Estimated by a model fitted to DFT

When a substitutional tin impurity paired with a substitutional chlorine impurity (Sn_{Si}–Cl_{Si}) in diamond cubic Si (Fd-3m, No. 227) is calculated with ML-predicted hybrid DFT (HSE06), the binding energy Eb for Cl_{Si} (q = +3) + Sn_{Si} (q = 0) → (Cl_{Si}-Sn_{Si}) (q = +3) (positive if bound) is 0.44 eV.